Values estimated by a neural network (not simulated directly)

In0.1875Ga0.8125As0.1875P0.8125/AlAsP (68.75% P) interface (substrate: AlAs0.6875P0.3125(001)) by ML-HSE06+SOC (remark: this method failed a lab check) => valence-band offset (In0.1875Ga0.8125As0.1875P0.8125 minus AlAs0.3125P0.6875) 0.48 eV
SrCu2Ga (space group Immm) by ML-r2SCAN meta-GGA => bulk modulus 58 GPa
glassy La–Si–Ti–O–N (21.2 at.% La, 16.1 at.% Si, 2 at.% Ti, 46.8 at.% O and 14 at.% N) by ML-r2SCAN meta-GGA (remark: a learned potential made the glass) => formation energy E_f -2.94 eV/atom
melt-quenched amorphous Ga4Te73S23 (at.%) by ML-r2SCAN+rVV10 (remark: a learned potential made the glass) => ΔEf 0.05 eV/atom
(102) Ti12ZnSn3 surface (space group Pmmm) by an ML model of the study of adsorption in HSE06+D4 (starting from r2SCAN+rVV10's structures) => E_ads(S) from HSE06+D4 -3.88 eV
CsCdGaSe3 (space group C2/c), temperature: 300 by ML-r2SCAN meta-GGA => directionally averaged lattice thermal conductivity κl at 300 K for a monoisotopic composition (Peierls–Boltzmann equation, r2SCAN) 0.59 W/m-K
amorphous SiO2/HfO2 with a mixed-oxide dipole layer (50% Sn, 50% W, 10.9×10¹⁴ cations/cm²) by ML-r2SCAN meta-GGA (remark: a learned potential made the glass; this method failed a lab check; the HfO2 is largely crystalline) => ΔVT -0.218 V
NaMg3BHS5F (space group P63/mmc) by ML-r2SCAN meta-GGA => electronic dielectric constant 3.58
ML SnS2 supported on Os(0001) by ML-r2SCAN+rVV10 with HSE06 band edges (remark: this method failed a lab check) => electron barrier height 0.76 eV
O dissolved in Cu at 650 K by ML-r2SCAN meta-GGA => free energy of grain boundary segregation -0.83 eV
monolayer MoSi2N4 on PdTe2 by ML-r2SCAN+rVV10 with HSE06 band edges (remark: this method failed a lab check) => electron barrier height 1.09 eV
Rb3Y2(AsO4)3 (space group R-3c) by ML-r2SCAN+U => predicted band gap 4.72 eV
ML BiOCl supported on Tl(0001) by ML-r2SCAN+rVV10 => work of adhesion W_adh for rigid separation 0.33 J/m2
Sc3Al2In4N9 (space group P-1) by ML-r2SCAN meta-GGA => predicted band gap 1.74 eV
ML PbI2 supported on Cu(100) by ML-r2SCAN+rVV10 => work of adhesion W_adh for rigid separation 0.48 J/m2
C13H9Cl2N5O2S (space group P-1) by ML-HSE06 hybrid DFT => predicted band gap 3.48 eV
SnSb2As2Se7 (space group P1) by ML-r2SCAN+rVV10 => ΔHf -0.23 eV/atom
Zn0.1875Cd0.8125Se/GaSb on InP(001) by ML-HSE06+SOC (remark: this method failed a lab check) => conduction-band offset (GaSb minus Zn0.1875Cd0.8125Se) 0.83 eV
La4N2Te3 (space group Cmcm) by ML-HSE06 hybrid DFT => predicted band gap 1.53 eV
Sr9LiMg9Fe7 (space group C2/c) by ML-r2SCAN meta-GGA => plasma frequency 1.77 eV
Ra2Bi2Sb2AsHO15 (space group P-1), N_{O} by ML-DD-RSH-CAM (remark: further charges may be stable) => ε(+/0) − Ev 1.58 eV
Sr2Nb2O7(010) on a PtSi(011) substrate by ML-r2SCAN+rVV10 (remark: this method failed a lab check) => work of interfacial separation 1.12 J/m2
amorphous As23Sb11Te36Se30 by ML-r2SCAN+D3 (remark: a learned potential made the glass) => formation energy E_f 0.02 eV/atom
Re(0001) on SrSnO3(001) (orthorhombic perovskite structure) by ML-r2SCAN+rVV10 with HSE06 band edges => electron barrier height 0.13 eV